Crystal & Symmetry & Method & Formation energy [eV atom⁻¹] \\
\hline
Ba24Cr6Ga14PtO3 & I-4m2 & ML-DFT (r2SCAN) & -0.59 \\